Approximate values from a learned model for possibly hypothetical materials

chromium trisulfide in P2<sub>1</sub>/m, arsenic atom occupying a sulfur lattice site by ML-r2SCAN+rVV10 with HSE06 band edges (remark: further charges may be stable) -> transition level ε(+1/0) measured from the VBM 0.2 eV
InAs0.4375P0.5625/In0.0625Ga0.9375Sb on InP(110) by ML-HSE06 with spin–orbit coupling (remark: this method failed a lab check) -> conduction-band edge of the second layer above that of the first layer 0.5 eV
(13-3) As<sub>2</sub>Si<sub>2</sub>SnZn surface in Cc by ML-r2SCAN -> specific surface energy 0.8 J/m²
a-La<sub>0.53</sub>W<sub>0.47</sub>O<sub>2.21</sub> by ML-r2SCAN with HSE06's shift (remark: a learned potential made the glass; this method failed a lab check) -> predicted Tauc gap 4.5 eV
crystalline NiW/amorphous HfSiO<sub>4</sub>, with 4.5 O/nm² at the interface by ML-r2SCAN (remark: a learned potential made the glass; this method failed a lab check) -> WF_eff 4.9 eV
RhPt2Ag12Ni21 in P-3m1, (0001) surface by ML-RPBE -> hydrogen adsorption energy calculated with the RPBE functional 0.1 eV
Ni<sub>4</sub>Pd<sub>5</sub>W in P4/mmm by ML-r2SCAN -> plasma energy 4.6 eV
Si (001) contacted by PtGa<sub>2</sub> by ML-r2SCAN with HSE06 band edges (remark: this method failed a lab check) -> n-type Schottky barrier 0.7 eV